ML-r2SCAN+rVV10 gives hafnium strontium oxynitride glass (Sr/(Hf+Sr) = 0.49, N/(N+O) = 0.18) (remark: a learned potential made the glass) a density of 6.86 g cm⁻³.

ML-r2SCAN+rVV10 gives Hf0.75Si0.17Al0.08O1.96 glass (remark: a learned potential made the glass) a density of 7.85 g cm⁻³.

ML-DFT-r2SCAN predicts that Ni0.51W0.49 glass (remark: a learned potential made the glass) has a density of 15.07 g cm⁻³.

ML-r2SCAN+rVV10 gives Sn0.59Ga0.23Hf0.18O1.89 glass (remark: a learned potential made the glass) a density of 6.88 g cm⁻³.

ML-r2SCAN+rVV10 predicts that hafnium aluminum oxynitride glass (Al/(Hf+Al) = 0.21, N/(N+O) = 0.42) (remark: a learned potential made the glass) has a density of 8.95 g cm⁻³.

ML-r2SCAN+rVV10 predicts that Zn0.12Ge0.72S0.16 glass (remark: a learned potential made the glass) has a density of 4.88 g cm⁻³.

ML-r2SCAN+rVV10 predicts that Ti0.52Lu0.48O1.76 glass (remark: a learned potential made the glass) has a density of 6.67 g cm⁻³.

ML-DFT-r2SCAN predicts that Ni0.89Mg0.07Mo0.04 glass (remark: a learned potential made the glass) has a density of 8.50 g cm⁻³.

ML-r2SCAN+rVV10 gives Al0.61Ti0.22Hf0.17O1.7 glass (remark: a learned potential made the glass) a density of 4.72 g cm⁻³.

ML-r2SCAN+rVV10 predicts that amorphous Zr71Al29 oxynitride with 42% N (remark: a learned potential made the glass) has a density of 5.01 g cm⁻³.

ML-r2SCAN+rVV10 gives amorphous Y58Hf42 oxynitride with 26% N (remark: a learned potential made the glass) a density of 7.01 g cm⁻³.

ML-r2SCAN+rVV10 gives Hf0.61Lu0.23La0.16O1.8 glass (remark: a learned potential made the glass) a density of 8.83 g cm⁻³.